Fm-3m Pt(111) on Im-3 IrP3(100) / ML-r2SCAN+rVV10 / dipole potential step across the interface 0.5 eV
Cs5K2Rb3Co5Cl20 in Cc / ML-r2SCAN+U+rVV10 / estimated smallest direct gap 2.6 eV
Ag3Sc3IrTe2 in P-62m / ML-r²SCAN / R at the reflectance dip 38 %
La3Ag4Si4 in Immm / ML-r²SCAN / Im ε_inter at ħω = 5 eV 8.2
Pt7Al2Se in I4/mmm / ML-r²SCAN / Im ε_inter at ħω = 3 eV 15
Si-terminated RuSi (111)/Cd (0001) interface / ML-r2SCAN+rVV10 / interlayer distance at the interface 2.2 Å
film of KBr (110) on As2S3 (010) / ML-r2SCAN+rVV10 with HSE06 band edges / CBO (KBr relative to As2S3) 2.2 eV
a-Al–Zr–Hf–La–O–N (14.1 at.% Al, 13.7 at.% Zr, 5.6 at.% Hf, 3.7 at.% La, 58.6 at.% O and 4.4 at.% N) / ML-r2SCAN+rVV10 (remark: a learned potential made the glass) / mean coordination of the cations 5.7